Every entry in this file is a machine-learned estimate of what the listed functional would return, not a calculated or measured result. Some random noise has been added.

In the case of the Pb(001)/Mo$_2$C(101) boundary decorated with boron impurities at 8.6e14 cm⁻² (remark: this method has passed no lab check, and failed one on pairs that react), the relaxed adhesion energy (work per area to split the interface, minimized over which surface keeps the impurity) from ML-predicted r2SCAN+rVV10 is about 1.2 J/m².
In the case of the complex formed by a substitutional La atom and a substitutional Pd atom in diamond-cubic Ge, the binding energy Eb (neutral defects, energy released on pairing) from ML-predicted HSE is about 1.38 eV.
Estimated binding energy (positive if they attract) (between neutral defects) for a rhenium substitutional on germanium adjacent to a vanadium interstitial in zinc-blende Si0.5Ge0.5 (ordered alloy) (ML-predicted HSE): 2.1 eV.
Our ML-predicted HSE estimate of the pair binding energy (> 0 is attractive) for neutral defects for the H-Bi pair (H_O–Bi_O) in O4SiZr (No. 141) is -0.1 eV.
